Calculated results with some random noise added

{"formula": "tetragonal SrTiO₃", "case": "interstitial Sb diffusion, q = +3", "xc": "approximate r2SCAN meta-GGA", "remark": "At the highest saddle the closed shell isn't the lowest electronic state", "migration barrier in all three dimensions [eV]": 2.25}
{"formula": "zircon-type ZrSiO₄", "case": "Zr vacancy paired with H in an interstitial position (V(Zr)–Hᵢ)", "xc": "approximate HSE06 hybrid DFT", "remark": "v_Zr(-4) may not be converged", "binding energy Eb (positive = bound) for V(Zr)⁴⁻ + Hᵢ⁺ ⇌ (V(Zr)-Hᵢ)³⁻ [eV]": 3.16}
{"formula": "corundum Al₂O₃", "case": "interstitial N diffusion, q = +3", "xc": "approximate r2SCAN meta-GGA", "remark": "r2SCAN's barrier changed by +0.36 eV from the smaller supercell to the larger, so it may not be converged in the cell's size", "migration barrier in all three dimensions [eV]": 2.92}
{"formula": "baddeleyite-type HfO₂", "case": "Ba replacing Hf paired with Nb replacing Hf (Ba(Hf)–Nb(Hf))", "xc": "approximate HSE06 hybrid DFT", "binding energy Eb (positive = bound) for Ba(Hf)²⁻ + Nb(Hf)⁻ ⇌ (Ba(Hf)-Nb(Hf))³⁻ [eV]": 0}